Estimated by a model fitted to DFT

[ML-estimated HSE06] HfZrO4 (Pc), K on the Zr site next to a vacancy on the Hf site, an ordered alloy (remark: shallow levels aren't counted): transition level above valence band (-2/-3) = 2.01 eV
[ML-predicted HSE06] cubic BN, one Sb atom in place of a host B atom and the P-on-B substitution side by side: pair binding energy at total charge +4 = -2.69 eV